Machine-learning estimates for possibly hypothetical materials (not simulated directly).

Ti3Pd6Au5S4 (112) (Immm, no. 71) / ML-r²SCAN / E_surf 0.88 J m-2
ZnGaGeAs3 (110) (I-42m, no. 121) / ML-r²SCAN / E_surf 0.71 J m-2
Ti6Ni6IrPt2 (P4mm), (110) surface / ML-r²SCAN / E_surf 2.02 J m-2
Gd3(BO3)2(OH)3 (10-2) (Cc, no. 9) / ML-r²SCAN / E_surf 0.83 J m-2
KRaYWO6 (110) (F-43m, no. 216) / ML-r²SCAN / E_surf 1.22 J m-2
Y6RhAg5 (132) (Cmmm, no. 65) / ML-r²SCAN / E_surf 1.05 J m-2
Nb2Fe12P7 (10-10) (P-6, no. 174) / ML-r²SCAN / E_surf 1.99 J m-2
Sr3Ni2Ge2 (013) (Immm, no. 71) / ML-r²SCAN / E_surf 0.72 J m-2
BiScUO6 (P-31c), (10-12) surface / ML-r²SCAN / E_surf 0.66 J m-2
Na3MoO4 (101) (I-42m, no. 121) / ML-r2SCAN+U / E_surf 0.44 J m-2
Cr3Al2B2 (101) (Cmmm, no. 65) / ML-r²SCAN / E_surf 2.12 J m-2
La3ScMg (001) (C2/m, no. 12) / ML-r²SCAN / E_surf 0.80 J m-2
Al5Sb3Se3 (Cm), (101) surface / ML-r²SCAN / E_surf 0.55 J m-2
ZrPd6Zn (110) (P4/mmm, no. 123) / ML-r²SCAN / E_surf 1.72 J m-2
Be6Zn3Ga4Se19 (110) (Cmc21, no. 36) / ML-r²SCAN / E_surf 0.28 J m-2
Al8Ge2Te7Se7 (C2), (101) surface / ML-r²SCAN / E_surf 0.34 J m-2
Tl6O3Au (10-1) (C2/m, no. 12) / ML-r2SCAN+rVV10 / E_surf 0.32 J m-2
Ca7H12I2 (P-6), (11-21) surface / ML-r²SCAN / E_surf 0.57 J m-2
Na2TaSn (021) (Cmcm, no. 63) / ML-r2SCAN+rVV10 / E_surf 0.48 J m-2
Ra6Pt2Se (C2/m), (112) surface / ML-r²SCAN / E_surf 0.27 J m-2
NbCeC2 (210) (P4/mmm, no. 123) / ML-GGA-PBEsol / E_surf 1.57 J m-2
ordered Ca0.5Ba0.5Se (10-14) (R-3m, no. 166) / ML-r2SCAN+rVV10 / E_surf 0.45 J m-2
Co2Ni2Be3Bi (P4/nmm), (102) surface / ML-r²SCAN / E_surf 1.50 J m-2
NdBr2Cl (10-1) (Pm, no. 6) / ML-r2SCAN+rVV10 / E_surf 0.25 J m-2